compound  symmetry  case  functional  remark  result
SrLaCuSe3  Cmcm  -  ML-r2SCAN+rVV10  -  electron effective mass m* 0.71 m0
Ac2O2(O2)  R3m  -  ML-DFT-r2SCAN  -  rigidity modulus 39.9 GPa
NaReO4  Cmcm  -  ML-DFT-r2SCAN  without LO-TO splitting  maximum zone-center phonon frequency (no LO-TO splitting) 1016 cm^-1
MnAs2O4  P4_2/mbc, no. 135  at 300 K  ML-r2SCAN+U  -  lattice thermal conductivity κl in the absence of isotopic disorder 3.7 W m⁻¹ K⁻¹